{"compound": "RbMoO(CrO4)", "space_group": "Pc, monoclinic", "method": "ML-r2SCAN+U shifted to the HSE06 gap", "index of refraction along c at a wavelength of 589 nm": 2.01}